Estimates for ideal, clean interfaces

1T'-MoTe2 (001) grown on MnPS3 (001) was studied in ML-predicted r2SCAN+rVV10 (remark: this method failed a lab check: work of separation), where its work of separation equals 0.28 J/m^2. the Os (0001)–4H-type SiC (11−20) interface was studied in ML-predicted r2SCAN+rVV10 (remark: this method failed its lab check), where its work of separation equals 4.22 J/m^2. Au (100) grown on TeO2 (100) was studied in ML-predicted r2SCAN+rVV10 (remark: this method failed a lab check: work of separation), where its work of separation equals 0.52 J/m^2. Within ML-predicted r2SCAN+rVV10, Co2Si (001) grown on VB2 (10-12) is found to have a work of separation of 4.13 J/m^2.